Calculated results with some random noise added

approximate HSE06 gives the B vacancy in h-BN (P63/mmc) (remark: v_B(-3) may not be converged; v_B can rearrange into a lower defect) a -2/-3 ionization level above the VBM of 4.48 eV.

approximate HSE06 gives a complex of selenium at a phosphorus site and tin in place of one indium atom in zinc-blende InP a +2/+1 level, VBM-referenced of 1.19 eV.

approximate HSE06 predicts that a nearest-neighbor pair of an O_F substitution and sodium replacing a calcium atom in fluorite CaF2 (remark: the host may rearrange around Na_Ca–O_F(0)) has a thermodynamic 0/-1 level above the valence band of 3.14 eV.

approximate HSE06 predicts that interstitial F in diamond-cubic Ge (Fd-3m) has a +1/-1 ionization level above the VBM of 0 eV.

approximate HSE06 gives a nearest-neighbor pair of Ti in place of one Hf atom and Al replacing a Hf atom in monoclinic HfO2 a ε(0/-1) above the valence band maximum of 0.77 eV.

approximate HSE06 predicts that Cl at a site normally held by O next to one Mg atom in place of a host Zr atom in monoclinic ZrO2 (P21/c) (remark: the host may rearrange around Cl_O–Mg_Zr(+1)) has a transition level for +3/+1 relative to the VBM of 0.75 eV.

approximate HSE06 predicts that the Mg_Hf-Si_Hf pair in HfZrO4 (Pc) (an ordered alloy) (remark: the host may rearrange around Mg_Hf–Si_Hf(0)) has a 0/-2 ionization level above the VBM of 1.3 eV.

approximate HSE06 predicts that a nearest-neighbor pair of a Li_Zn substitution and substitutional Ag on the Zn sublattice in wurtzite ZnO has a -1/-2 level relative to the VBM of 1.24 eV.

approximate HSE06 gives carbon substituting for nitrogen paired with oxygen replacing a nitrogen atom in w-AlN a position of the +2/+1 level above the VBM of 0.73 eV.

approximate HSE06 gives the La-on-Hf substitution paired with N occupying one O site at nearest-neighbour distance in HfSiO4 (I41/amd) a transition level for 0/-1 relative to the VBM of 2.17 eV.

approximate HSE06 gives Ge substituting for La and a single Si atom replacing La on neighbouring sites in A-type La2O3 (remark: some electrons of Ge_La–Si_La(-4) may be the host's own; Ge_La–Si_La(-4) may not be converged; the host may rearrange around Ge_La–Si_La(-4)) a E(-2/-4) − E_VBM of 5.39 eV.

approximate HSE06 predicts that F on O's site next to a vacancy of O in cubic Y2O3 (remark: at or just beyond a band edge in HSE06) has a transition level above valence band (-2/-3) of 5.99 eV.